A machine-learned model estimated all of the following values to approximate the stated functional; they are not calculations or measurements. Some random noise has been added.

Result for the Te_O-Cr_i complex in bromellite (beryllium oxide), surrogate HSE06 hybrid DFT level, binding energy (positive if they attract) (between neutral defects): 0.52 eV.
The surrogate HSE06 hybrid DFT data give the Eb (energy cost of separating the pair) for neutral pair from neutral constituents for Sb on N's site next to interstitial S in wurtzite AlN (P63mc) as about 1.18 eV.
With the surrogate r2SCAN meta-GGA functional, the relaxed separation energy per unit area for Cu(111) in contact with MoO2(-101) across an interface containing P at a dose of 1.2e15 cm^-2 (remark: not checked against measurements) works out to 0.32 J m⁻².
The work of separation (relaxed, with the impurity staying on whichever surface gives the lower energy) obtained with surrogate r2SCAN+rVV10 for the Al(001)/TaSi2(0001) interface after the addition of a sheet density of 4.1e14 S atoms per cm² (remark: this method has passed no lab check, and failed one on pairs that react) is 1.57 J m⁻².
Property: relaxed work of adhesion; system: the interface between Au(111) and Mo-ended MoB2(0001) containing 5.5 atoms of F per square nanometre (remark: not checked against measurements); surrogate r2SCAN meta-GGA value: 1.31 J m⁻².
With the surrogate r2SCAN+rVV10 functional, the film-substrate work of separation (including relaxation, with the impurity remaining on the surface where it is more stable) for Ag(111) bonded to CoSi2(111) with 2.3 atoms/nm² of O in between (remark: this method has passed no lab check, and failed one on pairs that react) works out to 1.9 J m⁻².
The surrogate HSE06 hybrid DFT number for the binding energy E_b (positive means attraction) for neutral defects of Br on As's site next to Si on As's site in cubic BAs (F-43m) is about 1.9 eV.
For an adsorbed Pd atom directly beside an extra vanadium atom on the monolayer in monolayer MoS2, the association energy (energy released on pairing, with all species neutral) expected from surrogate HSE06 hybrid DFT is 2.1 eV.
